Estimated by a model fitted to DFT

Formula; Symmetry; System; Functional; Remark; Result
α-quartz silicon(IV) oxide; -; As-Cd pair (As_Si–Cd_Si); surrogate DFT-HSE06; -; binding energy (positive if they attract) (As_Si(+1) + Cd_Si(0) → As_Si–Cd_Si(+1)) 0.75 eV
wurtzite gallium mononitride; P6₃mc, #186; Si-Ti pair (Si_N–Ti_Ga); ML-estimated DFT-HSE06; shallow levels aren't counted; transition level above valence band (+2/+1) 0.63 eV
α-Al2O3; R-3c; O on Al's site next to Sn on Al's site; ML-DFT-HSE06; shallow levels aren't counted; transition level above valence band (-2/-3) 5.94 eV
baddeleyite (zirconium(IV) oxide); -; In-F pair (In_Zr–Fᵢ); ML-estimated DFT-HSE06; shallow levels aren't counted; transition level above valence band (0/-2) 1.69 eV
monoclinic InGaZnO₄ (indium gallium zinc oxide); P2/m, #10; K-W pair (K_Ga–W_In), ordered alloy structure; ML-DFT-HSE06; -; binding energy (positive if they attract) (K_Ga(-2) + W_In(+3) → K_Ga–W_In(+1)) 2 eV
monoclinic hafnium(IV) oxide; -; Cd-N pair (Cd_Hf–Nᵢ); estimated DFT-HSE06; shallow levels aren't counted; transition level above valence band (-1/-3) 3.25 eV
fluorite ceric oxide; -; interstitial vanadium paired with interstitial vanadium; ML-estimated DFT-HSE06; -; binding energy (positive if they attract) (vanadium_i(+3) + vanadium_i(+3) → vanadium_i–vanadium_i(+6)) -0.85 eV
zinc blende aluminium arsenide; F4̄3m, #216; Cl-Cl pair (Clᵢ–Clᵢ); surrogate DFT-HSE06; -; binding energy (positive if they attract) (Cl_i(+1) + Cl_i(+1) → Cl_i–Cl_i(+2)) 0.29 eV
4H-carborundum; -; Beᵢ diffusion, q = 0; ML-predicted DFT-HSE06; -; migration barrier 1.93 eV
zinc blende ZnTe; -; Zn-vacancy-assisted migration of Zn-site Ta, q = +1; ML-estimated DFT-r2SCAN; -; migration barrier 1.6 eV
bixbyite diindium trioxide; -; Mo-vacancy pair (Mo_In–V_O); estimated DFT-HSE06; -; binding energy (positive if they attract) (Mo_In(+1) + v_O(+1) → Mo_In–v_O(+2)) -0.07 eV
diamond-cubic Ge; Fd-3m; Ti on Ge's site next to interstitial Fe; surrogate DFT-HSE06; -; binding energy (positive if they attract) (Fermi level at mid-gap) 0.3 eV
β-gallium sesquioxide; C2/m, #12; Ba-H pair (Ba_Ga–Hᵢ); ML-DFT-HSE06; -; binding energy (positive if they attract) (Ba_Ga(-1) + H_i(+1) → Ba_Ga–H_i(0)) 0.84 eV
diamond cubic elemental silicon; -; Cr-Ni pair (Cr_Si–Niᵢ); surrogate DFT-HSE06; -; binding energy (positive if they attract) (between neutral defects) 0.21 eV
α-quartz germanium(IV) oxide; -; Ga-Hf pair (Ga_O–Hf_Ge); ML-estimated DFT-HSE06; -; binding energy (positive if they attract) (between neutral defects) 0.42 eV
hafnon (hafnium(IV) silicate); -; F-Se pair (F_O–Se_O); ML-predicted DFT-HSE06; shallow levels aren't counted; transition level above valence band (+5/+4) 0.01 eV
hexagonal lanthanum sesquioxide; P3̄m1, #164; Sb-Cr pair (Sb_La–Crᵢ); estimated DFT-HSE06; -; binding energy (positive if they attract) (between neutral defects) 1.1 eV
zinc blende gallium monophosphide; F4̄3m, #216; Cu-W pair (Cu_Ga–W_Ga); ML-estimated DFT-HSE06; shallow levels aren't counted; transition level above valence band (-1/-2) 2.06 eV
rhombohedral perovskite lanthanum aluminium oxide; -; Be-F pair (Be_La–F_O); ML-estimated DFT-HSE06; shallow levels aren't counted; transition level above valence band (+1/0) 0.54 eV
cubic yttrium sesquioxide; -; Ag-Ga pair (Ag_Y–Ga_Y); estimated DFT-HSE06; -; binding energy (positive if they attract) (Ag_Y(-2) + Ga_Y(0) → Ag_Y–Ga_Y(-2)) 0.32 eV
rutile titanium(IV) oxide; P4₂/mnm, #136; Ca-S pair (Ca_Ti–S_O); ML-estimated DFT-HSE06; -; binding energy (positive if they attract) (between neutral defects) 2.43 eV
wurtzite zinc monoxide; -; Moᵢ diffusion, q = +1; ML-predicted DFT-r2SCAN; -; migration barrier 0.86 eV
wurtzite AlN; P63mc; Sn on Al's site next to W on Al's site; ML-predicted DFT-HSE06; shallow levels aren't counted; transition level above valence band (+3/+2) 1.91 eV
β-trisilicon tetranitride; -; Znᵢ diffusion, q = +1; estimated DFT-r2SCAN; -; migration barrier 0.12 eV